formula; space group; case; functional; remark; result
cubic Bi3GaTe4; Pm-3m; single Bi ↔ Ga site swap, charge: 0; ML-r²SCAN+rVV10; -; total energy change on exchanging the positions of two nearby atoms -0.13 eV
CoSi(110)/RuSb2(101); -; -; ML-r²SCAN+rVV10 with HSE06 band edges; this method failed a lab check; φ_Bn 0.24 eV